Estimates, from a fitted model

Each compound, then its ML-estimated lattice constant a [Å]
Sr4TaMn3O12 (#166) 4.939
Y0.94Lu0.06MnO3 (#185) 6.36
ZrZnB2O6 (#148) 4.930
Mn2CuGa (F-43m) 5.795
Ba4Ga20Au3 (#223) 6.75
Ba2PbB2O7 (#113) 7.43
ErZn20Co2 (#227) 12.01
Cu0.4944Ga0.0206Ag0.496In1.023Te1.966 (I-42d) 6.32
EuPd5 (#191) 5.262
LaGa3 (#221) 4.528
SmBiS (P4/nmm) 4.144
K3FeTi2O7 (#194) 5.841
FH4H2PO4 (I-42d) 8.33
Sm3SiC (#221) 4.965
K8Zn13Cu5Sb28 (#223) 8.65
Ba7H12Br2 (#174) 6.76
Cu0.05Ag0.95I (F-43m) 7.14
NaNb4Br6 (#123) 9.20
TmNiCr4Ge2 (#166) 4.938
Ta2C0.9357Sb0.0493 (#164) 3.130
Ca0.89Ba0.11O (#225) 5.498
CsBrCu5P2O10 (#147) 8.89
Pr0.98Sb0.81S0.4Te0.81 (#129) 4.340
Sr2Fe2Cu2Se3O12 (#139) 7.38
ZrBSe3 (#221) 6.34
LaP2C2 (P4/nmm) 6.102
GeMg0.2Nb0.4Te0.032Ti0.368O3 (#99) 5.566
ZnIn2GeAs4 (#121) 5.806
Pr3InP (#221) 5.189
Mg4Al6SO12 (#217) 8.68
GdAgIrO4 (P4/nmm) 6.50
RbNiAs3O9 (#146) 7.41